Estimates for ideal, clean interfaces

ML-estimated r2SCAN+rVV10 gives NiAs-type RhTe(10-10) deposited on orthorhombic LaGaO3(001) (remark: this method failed a lab check: work of separation) a work of separation of 0.4 J/m².

ML-estimated r2SCAN+rVV10 gives rhombohedral RbTbSe2(10-11) deposited on cubic Rb2Se(110) a work of separation of 0.4 J/m².

ML-estimated r2SCAN+rVV10 predicts that orthorhombic SrZrO3(001) deposited on orthorhombic GdScO3(001) has a work of separation of 3.2 J/m².

ML-estimated r2SCAN+rVV10 gives TiAl(101) on LiYF4(112) (scheelite structure) (remark: this method failed a lab check: a work of adhesion's change between two substrates) a work of separation of 0.6 J/m².

ML-estimated r2SCAN+rVV10 gives tetragonal TiAl3(112) deposited on MgCu2-type NdPt2(110) a work of separation of 3.4 J/m².

ML-estimated r2SCAN+rVV10 gives Ta(110) on PbO(001) (litharge structure) (remark: this method failed a lab check: a work of adhesion's change between two substrates) a work of separation of 0.8 J/m².

ML-estimated r2SCAN+rVV10 gives Pm-3m LaMg(111) on Pm-3m SrZrO3(100) (remark: this method failed a lab check: work of separation) a work of separation of 1.5 J/m².

ML-estimated r2SCAN+rVV10 gives tetragonal ZnSnAs2(110) deposited on tetragonal AgInS2(110) a work of separation of 1.3 J/m².